# Predictions of a model fitted to DFT for possibly hypothetical materials (not simulated directly)

We ran ML-r²SCAN on Sn and Zr on each other's sites in ZrNi9Sn2 in R-3m (charge: 0) and found that its swap energy ΔE_swap for two nearby atoms is 0.62 eV.

We ran ML-r²SCAN on the VGe2/InP (110) interface and found that its interfacial energy is 1.07 J m-2.

When orthorhombic SrLaMgTaO6 in #44 is calculated with ML-r2SCAN+D4, the predicted E_gap is 4.35 eV.

When C11H12Br4O3S in I-4 is calculated with ML-HSE06, the predicted E_gap is 4.91 eV.

We ran ML-r²SCAN on orthorhombic BaC4 in #62 and found that its B0 is 88 GPa.

When the Fe (100)–BiOCl monolayer interface is calculated with ML-r2SCAN+rVV10, the unrelaxed work of adhesion is 0.64 J m-2.

We ran ML-r²SCAN on the (1 0 0) surface of tetragonal TlPN2 in #122 (from the bulk band edges) and found that its ionization energy is 5.03 eV.

When orthorhombic KPb2CuSe4 in #63 is calculated with ML-HSE06, the predicted E_gap is 0.00 eV.

When tetragonal Al9Tl3As4P8 in #121 is calculated with ML-HSE06, the predicted E_gap is 1.59 eV.

When the interface between Cd3Ru and a-Al2O3 is calculated with ML-r²SCAN (remark: a learned potential made the glass), the unrelaxed W_sep is 0.56 J m-2.

We ran ML-r²SCAN on the (1 1 0) surface of cubic CaSe (calcium selenide) in #225 (from the bulk band edges) and found that its ionization energy is 5.01 eV.

We ran ML-r2SCAN+rVV10 with HSE06 band edges on the PdBi2–SnSe monolayer interface (remark: this method failed a lab check) and found that its electron injection barrier is 0.60 eV.